Surrogate-model predictions

ML-estimated HSE06 gives the nearest-neighbour configuration of an interstitial Fe atom and one Y atom in place of a host Be atom in wurtzite BeO (P63mc) a neutral binding energy of 1.64 eV.
ML-predicted HSE06 predicts that Hf substituting for Al immediately neighbouring the Fe-on-Al substitution in 2H-AlN has an association energy for Fe_Al(0) + Hf_Al(+1) → Fe_Al–Hf_Al(+1) of 0.09 eV.
surrogate HSE06 predicts that manganese substituting for yttrium next to sulfur in place of one oxygen atom in bixbyite Y2O3 has an association energy for Mn_Y(-2) + S_O(0) → Mn_Y–S_O(-2) of 1.06 eV.
surrogate HSE06 gives the Zn-on-Ga substitution adjacent to Cd substituting for Ga in wurtzite GaN a binding energy with pair and constituents neutral of 0.36 eV.